Estimates from a network trained on simulations for possibly hypothetical materials (not calculations)

When Ca2MgAsP [Cmc2_1] is calculated with ML-r2SCAN+rVV10 (remark: without LO-TO splitting), the highest phonon wavenumber at q = 0 (without LO–TO splitting) is 341 1/cm.
When Co4B3 [Pnma] is calculated with ML-r2SCAN, the ωp is 2.22 eV.
We ran ML-r2SCAN on melt-quenched amorphous Ga0.74Al0.26O0.797N0.468 (remark: a learned potential made the glass) and found that its energy of formation (E_form) is -1.84 eV/atom.
When the interface of In0.25Ga0.75As0.625Sb0.375 with InxAl1−xAs (x = 0.4375) on a (001) In0.625Al0.375P substrate is calculated with ML-HSE06 with spin–orbit coupling (remark: this method failed a lab check), the ΔEv (In0.25Ga0.75As0.625Sb0.375 relative to In0.4375Al0.5625As) is 0.79 eV.
When Ga at the Y position (Ga_Y) in Y3ONS2 [C2/m] is calculated with ML-r2SCAN with HSE06 band edges (remark: further charges may be stable), the transition level ε(+1/0) measured from the VBM is 0.57 eV.
When Ti4Ni3Cu [P2] is calculated with ML-r2SCAN, the heat of formation is -0.28 eV/atom.
When ZnSe (110) covered by ZrNi3 is calculated with ML-r2SCAN with HSE06 band edges (remark: this method failed a lab check), the electron Schottky barrier is 0.67 eV.
When the (0001) face of ThPd3 [P6_3/mmc] is calculated with ML-r2SCAN, the work function φ is 3.98 eV.